* RhLi2F5 (Cmcm): ML-DFT-r2SCAN formation energy from the elements -2.46 eV per atom
* Sn2Ge4Se3S3 (P-1): ML-r²SCAN+rVV10 estimated E_gap 1.06 eV
* monolayer α-In2Se3 (octahedral In down) supported on Pb (111): ML-r²SCAN+rVV10 work of adhesion W_adh for rigid separation 0.52 J m-2
* Sc2La4Te6O27 (P2), (120) surface: ML-r²SCAN+rVV10 γ_surf 1.19 J m-2
* Ga3LiS5 (Ibam): ML-DFT-HSE06 estimated E_gap 2.95 eV
* RuAl(110) on Ga2O3(100) (β-gallia structure): ML-r²SCAN+rVV10 with HSE06 band edges ΦBn 0.32 eV
* C12H12IrI2N2 (C2/c): ML-DFT-HSE06 estimated E_gap 2.22 eV
* cesium dicyanamide (P63/m), (11-20) surface: ML-DFT-r2SCAN γ_surf 0.12 J m-2